| Compound | Functional | Remark | n-SBH [eV] |
|---|---|---|---|
| monolayer TiS3 on Os(10-10) | ML-r²SCAN+rVV10 with HSE06 band edges | this method failed a lab check | 0.08 |
| monolayer BiOCl on VTe2 | ML-r²SCAN+rVV10 with HSE06 band edges | this method failed a lab check | 0.18 |
| monolayer PdSe2 on NiAl(110) | ML-r²SCAN+rVV10 with HSE06 band edges | this method failed a lab check | 1.02 |
| single-layer Sb₂Te₃ on a TiN(100) electrode | ML-r²SCAN+rVV10 with HSE06 band edges | this method failed a lab check | -0.45 |
| single-layer ZrSe₂ on a ZrSiTe electrode | ML-r²SCAN+rVV10 with HSE06 band edges | this method failed a lab check | 0.28 |
| single-layer GaS on a Sn(100) electrode | ML-r²SCAN+rVV10 with HSE06 band edges | this method failed a lab check | 0.67 |
| single-layer SnSe₂ on a NbSe₂ electrode | ML-r²SCAN+rVV10 with HSE06 band edges | this method failed a lab check | 0.61 |
| monolayer WSi2N4 on Td-MoTe2 | ML-r²SCAN+rVV10 with HSE06 band edges | this method failed a lab check | 1.68 |